Wherever a method is named below, the value is a machine-learned estimate of what it would give, not a calculation or measurement. Some random noise has been added.

This section concerns the Au(001)/W$_2$C(101) interface with 4.7 B atoms per square nanometre (remark: this method has passed no lab check, and failed one on pairs that react), whose relaxed separation work in estimated r2SCAN+rVV10 is 2.2 J m⁻².
Question: For a B–W defect pair (B_i–W_i) in tetragonal SnO, what is the pairing energy (isolated defects minus complex) for neutral pair from neutral constituents in estimated HSE? Answer: about 0.1 eV.
Going by estimated r2SCAN+rVV10, the impurity-modified work of separation for W(110) deposited over F at 0.92 monolayer coverage on tungsten carbide-structured TaN(10$\bar{1}$0) (remark: this method has passed no lab check, and failed one on pairs that react) should be 0.50 J m⁻².
For a hafnium–gold defect pair (Hf_i–Au_i) in quartz (SiO2) (#154), the pairing energy (neutral defects, isolated defects minus complex) at the estimated HSE level of theory is about 4.17 eV.
